Estimates, from a fitted model

Columns: ML-estimated hardness H [HV]; ML-estimated maximum zone-centre phonon frequency [cm⁻¹]; ML-estimated polycrystalline shear modulus [GPa]
InSiMo: 630 392 91
Ta<sub>0.8</sub>V<sub>0.2</sub>C: 3514 720 215
DyAl<sub>2</sub>Rh<sub>3</sub>: 808 357 84
Hg0.9Ba0.1S: 87 323 15.7
monoclinic Nd(LaO<sub>2</sub>)<sub>3</sub> (C2/c): 595 547 46.9
Sr<sub>5</sub>Sn<sub>2</sub>: 136 144 15.7
TaN<sub>0.5562</sub>C<sub>0.3708</sub>: 2190 658 197
Ce<sub>0.88</sub>Nd<sub>0.12</sub>B<sub>6</sub>: 3048 1290 116
Ti<sub>5</sub>SiO<sub>2</sub>: 1248 549 102
LaMn<sub>2</sub>Ta<sub>5</sub>Lu<sub>2</sub>O<sub>19</sub>: 806 873 78
BaTmCuSe3: 235 196 27.6
hafnium tetraboride: 2735 1107 196
Zr<sub>5</sub>Bi<sub>3</sub>Te: 389 228 47.8
B<sub>2</sub>C: 2643 1516 177
Mg<sub>2</sub>BIrPd<sub>5</sub>: 552 490 58
CuAgSnHgSe<sub>4</sub>: 135 230 16.7
MgAu<sub>4</sub>: 241 211 32.7
Ca<sub>4</sub>Ti<sub>3</sub>Si<sub>3</sub>Sn<sub>8</sub>: 338 310 39.7
Na2W2S5: 292 437 25.7
Cd3Se2Cl2: 75 255 13.5
SrLaAgS3: 219 269 28.8
tetragonal Hf<sub>7</sub>SiS<sub>12</sub> (I4<sub>1</sub>/acd): 665 434 45.8
As0.76P0.24: 280 372 24.2
Zr<sub>0.25</sub>Yb<sub>0.75</sub>O<sub>1.926</sub>: 1028 732 75